- triclinic Ag1 K2 O5 Ta1 Tl2 (space group P-1): ML-r2SCAN meta-GGA conduction-band effective mass 0.82 m_0
- CsSr4YAs4 (space group P21/c), As vacancy: ML-DD-RSH-CAM (remark: further charges may be stable) ε(0/-) − E_v 2.36 eV